Estimates for ideal, clean interfaces

We ran ML-r2SCAN+rVV10 on Ccce AuSn4(110) on P213 RuSi(100) (remark: this method failed a lab check: work of separation) and found that its work per unit area to separate the interface into two free surfaces is 2.32 J m-2.
We ran ML-r2SCAN+rVV10 on a film of cubic Ir3Ge7(110) on cubic barium zirconate (110) (remark: this method failed a lab check: work of separation) and found that its work per unit area to separate the interface into two free surfaces is 1.36 J m-2.
We ran ML-r2SCAN+rVV10 on a film of tetragonal molybdenum disilicide (001) on face-centered cubic rhodium(110) and found that its work per unit area to separate the interface into two free surfaces is 5.36 J m-2.
When a film of defect chalcopyrite zinc indium selenide (100) on orthorhombic HfGeTe4(010) is calculated with ML-r2SCAN+rVV10, the work per unit area to separate the interface into two free surfaces is 0.17 J m-2.
We ran ML-r2SCAN+rVV10 on Bi(0001) on IrO2(110) (rutile structure) (remark: this method has passed no lab check, and failed one on pairs that react) and found that its reversible work per unit area to separate the interface into two free surfaces is 1.21 J m-2.
When Im-3m Li(110) on R-3m AgScO2(01-12) is calculated with ML-r2SCAN+rVV10 (remark: this method failed a lab check: work of separation), the work per unit area to separate the interface into two free surfaces is 1.59 J m-2.
We ran ML-r2SCAN+rVV10 on P6/mmm ScB2(10-11) on P42/mnm GeO2(100) (remark: this method failed a lab check: work of separation) and found that its work per unit area to separate the interface into two free surfaces is 2.19 J m-2.
We ran ML-r2SCAN+rVV10 on a film of rhombohedral sodium yttrium sulfide (0001) on zircon-type hafnium silicate (100) and found that its work per unit area to separate the interface into two free surfaces is 0.47 J m-2.
When a film of cubic scandium dodecaboride (111) on hexagonal beryllium oxide (10-10) is calculated with ML-r2SCAN+rVV10 (remark: this method failed a lab check: work of separation), the work per unit area to separate the interface into two free surfaces is 1.82 J m-2.
When P4/mmm TaRu(111) on Pm-3m ThRh3(100) is calculated with ML-r2SCAN+rVV10, the work per unit area to separate the interface into two free surfaces is 5.85 J m-2.
We ran ML-r2SCAN+rVV10 on a film of cubic LaPd3(100) on tetragonal silver aluminum selenide (101) (remark: this method failed a lab check: work of separation) and found that its work per unit area to separate the interface into two free surfaces is 1.82 J m-2.
When Pm-3m ThRh3(110) on Immm CsS(011) is calculated with ML-r2SCAN+rVV10 (remark: this method failed a lab check: work of separation), the work per unit area to separate the interface into two free surfaces is 1.41 J m-2.
When a film of face-centered cubic gold(110) on cubic LaPb3(110) is calculated with ML-r2SCAN+rVV10, the work per unit area to separate the interface into two free surfaces is 2.18 J m-2.
We ran ML-r2SCAN+rVV10 on a film of tin selenide (010) (Cmcm) on antifluorite potassium telluride (110) and found that its work per unit area to separate the interface into two free surfaces is 0.39 J m-2.
We ran ML-r2SCAN+rVV10 on a film of monoclinic neodymium diselenide (100) on cubic cobalt aluminate (100) and found that its work per unit area to separate the interface into two free surfaces is 1.57 J m-2.
We ran ML-r2SCAN+rVV10 on R-3 BaSnF6(11-20) on P21/c LaVO4(011) and found that its work per unit area to separate the interface into two free surfaces is 0.68 J m-2.
When a film of rhombohedral molybdenum diboride (10-14) on hexagonal SrPd5(0001) is calculated with ML-r2SCAN+rVV10, the work per unit area to separate the interface into two free surfaces is 3.66 J m-2.
We ran ML-r2SCAN+rVV10 on a film of hexagonal vanadium diboride (10-12) on tetragonal VNi3(101) and found that its work per unit area to separate the interface into two free surfaces is 4.91 J m-2.
When a film of hexagonal niobium nitride (10-10) on full-Heusler Co2MnGe(111) is calculated with ML-r2SCAN+rVV10, the work per unit area to separate the interface into two free surfaces is 3.04 J m-2.
When a film of body-centered cubic tungsten(111) on rhombohedral sodium yttrium sulfide (0001) is calculated with ML-r2SCAN+rVV10 (remark: this method failed a lab check: work of separation), the work per unit area to separate the interface into two free surfaces is 0.75 J m-2.
We ran ML-r2SCAN+rVV10 on a film of hexagonal chromium disilicide (10-10) on orthorhombic zinc orthostannate (100) [spinel (110)] and found that its work per unit area to separate the interface into two free surfaces is 2.59 J m-2.
When P63mc Ru7B3(0001) on P63/mmc Zr(0001) is calculated with ML-r2SCAN+rVV10, the work per unit area to separate the interface into two free surfaces is 5.38 J m-2.
When Pnma ScAlO3(001) on Pnnm RuP2(010) is calculated with ML-r2SCAN+rVV10, the work per unit area to separate the interface into two free surfaces is 1.52 J m-2.
When a film of hexagonal niobium nitride (10-10) on orthorhombic InGaN2(010) [wurtzite (10-10)] is calculated with ML-r2SCAN+rVV10 (remark: this method failed a lab check: work of separation), the work per unit area to separate the interface into two free surfaces is 1.61 J m-2.
When P63/mmc Zr(0001) on P-62m Pd2Si(10-10) is calculated with ML-r2SCAN+rVV10, the work per unit area to separate the interface into two free surfaces is 4.09 J m-2.
When P-6m2 TaN(10-10) on Cmc21 K2S3(010) is calculated with ML-r2SCAN+rVV10 (remark: this method failed a lab check: work of separation), the work per unit area to separate the interface into two free surfaces is 0.61 J m-2.
When a film of hexagonal ruthenium(0001) on tetragonal rubidium tetrafluoroaluminate (100) is calculated with ML-r2SCAN+rVV10 (remark: this method failed a lab check: work of separation), the work per unit area to separate the interface into two free surfaces is 0.46 J m-2.
When R-3m Bi(01-12) on Pmn21 Te2SO7(010) is calculated with ML-r2SCAN+rVV10 (remark: this method failed a lab check: work of separation), the work per unit area to separate the interface into two free surfaces is 0.11 J m-2.
When a film of cubic Pd13Te3(100) on cubic MgSe2(100) is calculated with ML-r2SCAN+rVV10 (remark: this method failed a lab check: work of separation), the work per unit area to separate the interface into two free surfaces is 1.5 J m-2.
We ran ML-r2SCAN+rVV10 on I4/mmm MoSi2(001) on P4132 Ta3Al2C(100) and found that its work per unit area to separate the interface into two free surfaces is 4.14 J m-2.
When a film of monoclinic scandium disilicate (010) on antifluorite sodium oxide (111) is calculated with ML-r2SCAN+rVV10, the work per unit area to separate the interface into two free surfaces is 1.53 J m-2.
When R-3c FeBO3(10-14) on I4/mmm Ba2HfS4(001) is calculated with ML-r2SCAN+rVV10, the work per unit area to separate the interface into two free surfaces is 0.6 J m-2.